A fitted model's guesses (not first-principles results):

When a-Fe₇₇Sr₁₀B₁₃ is calculated with ML-r²SCAN (remark: a learned potential made the glass; the modulus is about 15% above a fully relaxed glass's), the Young's modulus is 96 GPa. When Rb₃Li₃TaVSe₈ (space group #217) is calculated with ML-r2SCAN+rVV10, the electron effective mass is 1.94 electron masses.